Learned estimates of DFT results for known or invented materials (not first-principles results):

compound, symmetry, case, theory, remark, result
1L-SnSe2 in contact with PtTe, -, -, ML-r2SCAN+rVV10, -, unrelaxed work of adhesion 0.31 J/m²
CdCu2SiTe2Se2, "Fmm2, no. 42", Ag_Cd, ML-DD-RSH-CAM, further charges may be stable, E(0/-) - E_VBM 0.03 eV
amorphous Ta75Zr25 oxide, -, -, ML-r2SCAN+rVV10, a learned potential made the glass, E-modulus 100 GPa
InIrCoSn(110), "F-43m, no. 216", -, ML-DFT-r2SCAN, -, work function Φ 4.61 eV
LaCu2(10-11) [P6/mmm] deposited on BaTh2O5(001) [C2], -, -, ML-r2SCAN+rVV10, this method failed a lab check, interfacial work of separation 1.22 J/m²
NaK2NpSe4, P2/m, -, ML-r2SCAN+rVV10, -, estimated band gap 0.51 eV
Si0.59La0.41O1.795 glass, -, -, ML-DFT-r2SCAN, a learned potential made the glass, formation energy -3.28 eV atom⁻¹
Sn2MgSrO6, "P1, no. 1", -, ML-DFT-HSE06, -, high-frequency dielectric constant 3.51